Surrogate-model predictions

Substitutional Ag on the Hf site next to one Mg atom in place of a host Hf atom in monoclinic HfO2 was studied in ML-predicted HSE06, where its stabilization energy of the pair in Ag_Hf(-2) + Mg_Hf(-2) → Ag_Hf–Mg_Hf(-4) equals -0.32 eV.
The Sr_Ca-F_i complex in CaF2 (Fm-3m) was studied in ML-predicted HSE06, where its binding energy (positive if they attract) (Sr_Ca(0) + F_i(+1) → Sr_Ca–F_i(+1)) equals 0.58 eV.
Within ML-estimated HSE06, a complex of a boron atom occupying a carbon site and an extra, interstitial lithium atom in 4H-SiC is found to have a binding energy (positive if they attract) (between neutral defects) of 3.57 eV.
The nearest-neighbour configuration of N at a site normally held by O and Zn occupying one Hf site in HfZrO4 (Pc) (an ordered alloy) was studied in surrogate HSE06, where its binding energy associated with N_O(+4) + Zn_Hf(-1) → N_O–Zn_Hf(+3) equals 3.62 eV.